Q: What does ML-r2SCAN+rVV10 give for R-3m Pt3Te4(0001) on C2/m As2Te3(001) (remark: this method failed a lab check)?
A: The work of separation is 0.35 J/m².